ML estimates for materials that may not exist.

Hf₂Rh₂SiTe (Pm, no. 6) was studied in ML-r2SCAN, where its cohesive energy equals 6.1 eV/atom. Zr₃ScTaNbGe₃ (P4/mmm, no. 123) was studied in ML-r2SCAN, where its interband ε2 (1 eV) equals 33. Within ML-r2SCAN, Ag₂GeSn₂ (P-1, no. 2) is found to have a cohesive energy with spin-orbit coupling of 3.0 eV/atom. RhIrTeO₆ (P-31c, no. 163) was studied in ML-r2SCAN, where its mean phonon frequency equals 391 cm-1.